Machine-learning estimates, not calculations

We ran ML-predicted r²SCAN+rVV10 on tetragonal Zr$_{9}$S$_{2}$(001) on tetragonal Y$_{2}$Ge$_{2}$O$_{7}$(001) (remark: this method failed a lab check: work of separation) and found that its work per unit area to separate the interface into two free surfaces is 1.69 J m-2.
We ran ML-predicted r²SCAN+rVV10 on corundum-structured Al$_{2}$O$_{3}$(11$\bar{2}$0) covered by Li(110) (remark: this method failed a lab check: a work of adhesion's change between two substrates) and found that its reversible work per unit area to separate the interface into two free surfaces is 1.5 J m-2.
When P63/mmc Re(10-10) on P6/mmm NbAu2(10-10) is calculated with ML-predicted r²SCAN+rVV10, the work per unit area to separate the interface into two free surfaces is 6.05 J m-2.
When bct In(101) on hexagonal MoN(10$\bar{1}$0) is calculated with ML-predicted r²SCAN+rVV10, the work per unit area to separate the interface into two free surfaces is 1.54 J m-2.
When body-centered cubic Li(100) on MgCu2-type ScNi$_{2}$(100) is calculated with ML-predicted r²SCAN+rVV10, the work per unit area to separate the interface into two free surfaces is 2.21 J m-2.
We ran ML-predicted r²SCAN+rVV10 on CsCl-type TiTc(100) on monoclinic CuNbO$_{3}$(110) (remark: this method failed a lab check: work of separation) and found that its work per unit area to separate the interface into two free surfaces is 2.44 J m-2.
We ran ML-predicted r²SCAN+rVV10 on Cmcm TaB(010) on Pnnm CuSe2(101) and found that its work per unit area to separate the interface into two free surfaces is 4.67 J m-2.
We ran ML-predicted r²SCAN+rVV10 on cubic Nb$_{3}$Al$_{2}$C(100) on cubic LuPd(110) and found that its work per unit area to separate the interface into two free surfaces is 3.1 J m-2.
We ran ML-predicted r²SCAN+rVV10 on I-4 Ni3P(100) on P213 CoSi(100) and found that its work per unit area to separate the interface into two free surfaces is 3.61 J m-2.
When Pnma Pd3B(010) on Im-3m V(110) is calculated with ML-predicted r²SCAN+rVV10, the work per unit area to separate the interface into two free surfaces is 4.39 J m-2.
We ran ML-predicted r²SCAN+rVV10 on tetragonal Nb$_{3}$Si(100) on cubic BeS(110) (remark: this method failed a lab check: work of separation) and found that its work per unit area to separate the interface into two free surfaces is 1.46 J m-2.
We ran ML-predicted r²SCAN+rVV10 on cubic TaC(100) on β-DyH$_{2}$(111) and found that its work per unit area to separate the interface into two free surfaces is 2.01 J m-2.
We ran ML-predicted r²SCAN+rVV10 on cubic TaC(100) on orthorhombic Ba$_{2}$PdF$_{6}$(100) (remark: this method failed a lab check: work of separation) and found that its work per unit area to separate the interface into two free surfaces is 1.44 J m-2.
When I4/mcm Ta2Si(112) on R-3m Th3N4(0001) is calculated with ML-predicted r²SCAN+rVV10 (remark: this method failed a lab check: work of separation), the work per unit area to separate the interface into two free surfaces is 2.37 J m-2.
When tetragonal Zr$_{2}$Ni(110) on zircon-type TaBO$_{4}$(110) is calculated with ML-predicted r²SCAN+rVV10 (remark: this method failed a lab check: work of separation), the work per unit area to separate the interface into two free surfaces is 3.2 J m-2.
We ran ML-predicted r²SCAN+rVV10 on monoclinic NbTe$_{2}$(20$\bar{1}$) on cubic BaF$_{2}$(110) (remark: this method failed a lab check: work of separation) and found that its work per unit area to separate the interface into two free surfaces is 0.26 J m-2.
We ran ML-predicted r²SCAN+rVV10 on monoclinic Te$_{2}$O$_{5}$(10$\bar{1}$) on rhombohedral KNdTe$_{2}$(0001) and found that its work per unit area to separate the interface into two free surfaces is 0.9 J m-2.
We ran ML-predicted r²SCAN+rVV10 on P-3m1 Ta2C(01-11) on P4/mmm PdHg(110) and found that its work per unit area to separate the interface into two free surfaces is 2.52 J m-2.
When hexagonal MoC(10$\bar{1}$0) on cubic ScPt(110) is calculated with ML-predicted r²SCAN+rVV10, the work per unit area to separate the interface into two free surfaces is 3.8 J m-2.
When orthorhombic CaAg(001) on face-centered cubic Al(100) is calculated with ML-predicted r²SCAN+rVV10, the work per unit area to separate the interface into two free surfaces is 1.85 J m-2.
When full-Heusler Co$_{2}$MnSn(100) on tetragonal BaZrN$_{2}$(001) is calculated with ML-predicted r²SCAN+rVV10 (remark: this method failed a lab check: work of separation), the work per unit area to separate the interface into two free surfaces is 1.46 J m-2.
We ran ML-predicted r²SCAN+rVV10 on rhombohedral MoS$_{2}$(0001) on 2H delafossite AgAlO$_{2}$(10$\bar{1}$0) and found that its work per unit area to separate the interface into two free surfaces is 0.43 J m-2.
When Pm-3m YZn(100) on P63/mmc Sr(10-10) is calculated with ML-predicted r²SCAN+rVV10, the work per unit area to separate the interface into two free surfaces is 1.59 J m-2.
When hexagonal Nb$_{3}$Se$_{4}$(10$\bar{1}$0) on tetragonal Ag$_{4}$SiO$_{4}$(110) is calculated with ML-predicted r²SCAN+rVV10 (remark: this method failed a lab check: work of separation), the work per unit area to separate the interface into two free surfaces is 1.84 J m-2.